formula & theory & remark & electron barrier [eV] \\
\hline
GaN (000-1) covered by Hf & ML-r2SCAN with HSE06 band edges & this method failed a lab check & 0.33 \\
Si (110) covered by FeGe, with Mg segregated at the interface & ML-r2SCAN with HSE06 band edges & this method failed a lab check & 0.38 \\
AlGaN$_{2}$ (0001) covered by ScPd & ML-r2SCAN with HSE06 band edges & this method failed a lab check & 1.54 \\
Si (111) covered by V$_{3}$Sn & ML-r2SCAN with HSE06 band edges & this method failed a lab check & 0.35 \\
BaSi on AlN(000-1) & ML-r2SCAN with HSE06 band edges & this method failed a lab check & 3.01 \\
ZnO (0001) covered by TiSe & ML-r2SCAN with HSE06 band edges & this method failed a lab check & -0.74 \\
diamond (110) covered by ScCu$_{2}$Ga & ML-r2SCAN with HSE06 band edges & this method failed a lab check & 4.29 \\
GaAs (001) covered by CuSe$_{2}$ & ML-r2SCAN with HSE06 band edges & this method failed a lab check & 0.79 \\
AlGaN$_{2}$ (000-1) covered by HfGa$_{3}$ & ML-r2SCAN with HSE06 band edges & this method failed a lab check & 1.67 \\
Si (110) covered by Ca$_{5}$Ag$_{3}$, with Au segregated at the interface & ML-r2SCAN with HSE06 band edges & this method failed a lab check & 0.56 \\
LaGa2 on Si(001) & ML-r2SCAN with HSE06 band edges & this method failed a lab check & 0.22 \\
Si (001) covered by PdPb$_{2}$, with O segregated at the interface & ML-r2SCAN with HSE06 band edges & this method failed a lab check & 0.66 \\
InGaP$_{2}$ (110) covered by CoSi & ML-r2SCAN with HSE06 band edges & this method failed a lab check & 0.81 \\
AlGaN$_{2}$ (0001) covered by ScRu & ML-r2SCAN with HSE06 band edges & this method failed a lab check & 1.54 \\
c-BN (110) covered by NiGe & ML-r2SCAN with HSE06 band edges & this method failed a lab check & 2.79 \\
VGe2 on CdTe(110) & ML-r2SCAN with HSE06 band edges & this method failed a lab check & 0.22 \\
β-Ga$_{2}$O$_{3}$ (100) covered by CoGa & ML-r2SCAN with HSE06 band edges & this method failed a lab check & 0.39 \\
Ni on α-Ga2O3(0001) & ML-r2SCAN with HSE06 band edges & this method failed a lab check & 1.31 \\
InGaP$_{2}$ (110) covered by ErPt$_{2}$ & ML-r2SCAN with HSE06 band edges & this method failed a lab check; 4f levels left out & 0.77 \\
ZnO (0001) covered by YAs & ML-r2SCAN with HSE06 band edges & this method failed a lab check & -0.61 \\
CaPb3 on Ge(110) & ML-r2SCAN with HSE06 band edges & this method failed a lab check & 0.64 \\
RuGa on O-terminated diamond(001) & ML-r2SCAN with HSE06 band edges & this method failed a lab check & 3.55 \\
Fe3Sn on Ge(001) & ML-r2SCAN with HSE06 band edges & this method failed a lab check & 0.55 \\
4H-SiC (000-1) covered by FeGe & ML-r2SCAN with HSE06 band edges & this method failed a lab check & 1.40 \\
ErH2/InAs(100) stack & ML-r2SCAN with HSE06 band edges & this method failed a lab check; 4f levels left out & -0.64 \\
AlGaAs$_{2}$ (001) covered by Zr$_{5}$Ge$_{3}$ & ML-r2SCAN with HSE06 band edges & this method failed a lab check & 0.82 \\
GaN (10-10) covered by LaPd$_{5}$ & ML-r2SCAN with HSE06 band edges & this method failed a lab check & 1.31 \\
InP (001) covered by TiPdGe & ML-r2SCAN with HSE06 band edges & this method failed a lab check & 0.34 \\
Ga$_{2}$AsSb (001) covered by ScGa & ML-r2SCAN with HSE06 band edges & this method failed a lab check & -0.05 \\
4H-SiC (000-1) covered by HfMo$_{2}$ & ML-r2SCAN with HSE06 band edges & this method failed a lab check & 1.55 \\
ScCu on β-Ga2O3(100) & ML-r2SCAN with HSE06 band edges & this method failed a lab check & 0.01 \\
AlGaSb$_{2}$ (001) covered by VGe$_{2}$ & ML-r2SCAN with HSE06 band edges & this method failed a lab check & 0.49 \\